{"compound": "monoclinic S4At2O15", "space_group": "C2/m, no. 12", "system": "temp. 300 K", "method": "ML-r²SCAN", "κL (isotopically pure) [W/m·K]": 1.02}
{"compound": "triclinic Na10Y2Cu2Cl4O7", "space_group": "P-1, no. 2", "system": "temp. 300 K", "method": "ML-r²SCAN", "κL (isotopically pure) [W/m·K]": 1.57}
{"compound": "MgTiO3", "space_group": "C2/m", "system": "at 300 K", "method": "ML-r2SCAN+U", "κL (isotopically pure) [W/m·K]": 12.5}
{"compound": "Al2VO4", "space_group": "C2/m", "method": "ML-r²SCAN", "isotope-pure κph at T = 300 K, averaged over directions (BTE, r2SCAN) [W/m·K]": 33}